Sr2ScInS5 (Cmc21) by ML-r2SCAN+rVV10 → m_h 1.37 mₑ
HTa3O6(SeO3)2 (P-3m1, trigonal) by ML-r²SCAN → m_h 3.8 mₑ
Eu6TeO12 (R-3, rhombohedral) by ML-r²SCAN → m_h 6.7 mₑ
Fr2Lu2As2O (P-31m) by ML-r2SCAN+rVV10 → m_h 0.58 mₑ
AgMgCrF6 (P-31c) by ML-r2SCAN+U → m_h 8.1 mₑ
Y3Sc3Nb2O14 (Pm, monoclinic) by ML-r²SCAN → m_h 2.74 mₑ
RbCeCr4GaCoO14 (P21) by ML-r2SCAN+U → m_h 17.8 mₑ
C16H14N2O4Pb (C2/c, monoclinic) by ML-r2SCAN+rVV10 → m_h 6.5 mₑ
CaAgBr4 (P21/c) by ML-r2SCAN+rVV10 → m_h 5.0 mₑ
LaTa2SbO9 (C2/m, monoclinic) by ML-r²SCAN → m_h 3.5 mₑ
Ba3SrPa2O9 (P-3m1, trigonal) by ML-r²SCAN → m_h 1.58 mₑ
BaYb2NiO5 (Immm) by ML-r2SCAN+U → m_h 2.05 mₑ